## Na₂Ga₅Ru₄Pt in Pm3̄m
ML-r2SCAN meta-GGA results
mean interband ε2 from 800 to 2500 nm: 28

## PtNiAl₃ in P3m1
ML-r2SCAN meta-GGA results
mean interband ε2 from 800 to 2500 nm: 14

## La₂FeB₂ in I4/mmm
ML-r2SCAN meta-GGA results
mean interband ε2 from 800 to 2500 nm: 33

## Mn₃Ru₄Co in Pmmm
ML-r2SCAN meta-GGA results
mean interband ε2 from 800 to 2500 nm: 61

## Zn₃Ag₂Ge₅RuPt₃ in Ibam
ML-r2SCAN meta-GGA results
mean interband ε2 from 800 to 2500 nm: 36

## CaPd₃Al₂ in P6/mmm
ML-r2SCAN meta-GGA results
mean interband ε2 from 800 to 2500 nm: 34

## TaPd6Ir in I4/mmm
ML-r2SCAN meta-GGA results
mean interband ε2 from 800 to 2500 nm: 59

## YGe2 in Fd-3m
ML-r2SCAN meta-GGA results
mean interband ε2 from 800 to 2500 nm: 46

## SrMg₄ in I4/m
ML-r2SCAN meta-GGA results
mean interband ε2 from 800 to 2500 nm: 51

## SmCoGa₂ in Cmmm
ML-r2SCAN meta-GGA results
mean interband ε2 from 800 to 2500 nm: 34

## LaAgLu2 in Pmmn
ML-r2SCAN meta-GGA results
mean interband ε2 from 800 to 2500 nm: 36

## MnHf5N6 in C2/m
ML-r2SCAN meta-GGA results
mean interband ε2 from 800 to 2500 nm: 43

## La₂Sn₄CuGe₃ in P4̄m2
ML-r2SCAN meta-GGA results
mean interband ε2 from 800 to 2500 nm: 53

## ordered Al₁.₅Ga₁.₅Bi in Cmc2₁
ML-r2SCAN meta-GGA results
mean interband ε2 from 800 to 2500 nm: 83

## Rh2TlAs2 in I4/mmm
ML-r2SCAN meta-GGA results
mean interband ε2 from 800 to 2500 nm: 23

## Pd₉SnGe₂ in P4/mmm
ML-r2SCAN meta-GGA results
mean interband ε2 from 800 to 2500 nm: 42

## ZnPtAu₂ in I4/mmm
ML-r2SCAN meta-GGA results
mean interband ε2 from 800 to 2500 nm: 21

## YScGa₄Ni₂ in P4̄3m
ML-r2SCAN meta-GGA results
mean interband ε2 from 800 to 2500 nm: 27

## Nd7In5Ge5S8 in Cmmm
ML-r2SCAN meta-GGA results
mean interband ε2 from 800 to 2500 nm: 13

## PdCuRu₃ in P3m1
ML-r2SCAN meta-GGA results
mean interband ε2 from 800 to 2500 nm: 85

## La₃Pd₃Au in Cmcm
ML-r2SCAN meta-GGA results
mean interband ε2 from 800 to 2500 nm: 37

## CaZn4Ga7Co6 in C2/m
ML-r2SCAN meta-GGA results
mean interband ε2 from 800 to 2500 nm: 35

## LaMnNiN₂ in I4̄m2
ML-r2SCAN meta-GGA results
mean interband ε2 from 800 to 2500 nm: 18

## TiAg4PdAu2 in R-3
ML-r2SCAN meta-GGA results
mean interband ε2 from 800 to 2500 nm: 40